Estimated by a model fitted to DFT

ZrSiO4 in I41/amd, calcium migration by the interstitial mechanism, zircon-type, charge +2
functional: ML-r2SCAN
migration barrier: 0.22 eV

quartz-type GeO2, Fe on interstitial sites with charge 0
functional: ML-predicted r2SCAN
energy barrier for diffusion (excluding formation): 0.42 eV

wurtzite AlN, nearest-neighbour configuration of Zr on the Al sublattice and the Sn-on-Al substitution
functional: ML-estimated HSE06
remark: shallow levels aren't counted
charge transition level (0/-1) below the conduction band minimum: 0.97 eV

cubic BN, I on the N site paired with a N vacancy with charge +3
functional: ML-HSE06
long-range migration barrier: 7.2 eV

rutile TiO2, B on Ti's site next to interstitial Cu
functional: ML-HSE06
remark: shallow levels aren't counted
ε(+1/0) referenced to the valence band edge: 1.94 eV

monoclinic HfO2, complex of one Li atom in place of a host Hf atom and one Ta atom in place of a host Hf atom at nearest-neighbour separation
functional: ML-estimated HSE06
remark: shallow levels aren't counted
transition level above valence band (-2/-3): 5.27 eV

bixbyite In2O3, complex of Ca substituting for In and a Sc atom occupying an In site
functional: ML-predicted HSE06
remark: shallow levels aren't counted
0/-1 level relative to the VBM: 0.89 eV

zinc-blende SiGe in F-43m, B-on-Si substitution as a nearest neighbour of one Li atom in an interstitial position, an ordered alloy
functional: ML-HSE06
binding energy of the pair in charge state 0: 0.36 eV

SiC in F-43m, Cr in interstitial configuration carrying total charge +2, 3C
functional: surrogate r2SCAN
energy barrier for diffusion (excluding formation): 3.14 eV

wurtzite GaN, Hf atom occupying a Ga site next to N in place of one Ga atom
functional: surrogate HSE06
energy gain upon Hf_Ga(+1) + N_Ga(0) → Hf_Ga–N_Ga(+1): 0.76 eV

monoclinic ZrO2, Ca replacing a Zr atom paired with Sn at a Zr site
functional: estimated HSE06
fixed-charge binding energy (q = -2): 0.16 eV

θ-Al2O3 in C2/m, F_O-Zr_Al pair
functional: surrogate HSE06
binding energy for all-neutral constituents: 1.72 eV

MgO in Fm-3m, interstitial Na in the first coordination shell of one Te atom in place of a host O atom
functional: surrogate HSE06
binding energy of the pair in charge state +1: 0.24 eV

indium gallium zinc oxide in #10, Nb incorporated on the In sublattice next to a vanadium interstitial defect, ordered arrangement of the alloy atoms
functional: surrogate hybrid DFT (HSE06)
remark: shallow levels aren't counted
(+/2+) CTL above the VBM: 2.78 eV

cubic Sc2O3, one Be atom in an interstitial position next to Te on the O sublattice
functional: ML-HSE06
remark: shallow levels aren't counted
+2/0 charge-state transition energy above the VBM: 4.54 eV

cubic CaF2, O replacing a F atom paired with a Ta_Ca substitution
functional: ML-HSE06
binding energy (positive if they attract) (O_F(-1) + Ta_Ca(-1) → O_F–Ta_Ca(-2)): 0.09 eV